Approximate values from a learned model for known or invented materials

With ML-r2SCAN+U, we obtain for the interchange of one Ti atom and one Li atom in Li2TiO3 (lithium metatitanate) (Fddd) (charge: 0) a total energy change on exchanging the positions of two nearby atoms of 1.81 eV.

Calculations on the interchange of one Ir atom and one Ba atom in Ba-Ir-Ag-Ga compound BaIrAgGa2 (P4/mmm) (charge: 0) with ML-r²SCAN yield a total energy change on exchanging the positions of two nearby atoms of 5.57 eV.

With ML-r²SCAN, we obtain for Al and Se on each other's sites in Sr3Al3Se2SbO14 (P21/m) (charge: 0) a total energy change on exchanging the positions of two nearby atoms of 2.03 eV.

With ML-r²SCAN, we obtain for the interchange of one Ir atom and one Zn atom in Sr-Ir-Zn compound Sr3IrZn3 (Cmcm) (charge: 0) a total energy change on exchanging the positions of two nearby atoms of 0.60 eV.